# Values estimated by a neural network for real and hypothetical materials (not first-principles results)

[ML-r²SCAN+rVV10] C10H7N3O5Mg (Cc): electron mass (along c) = 4.6 m_e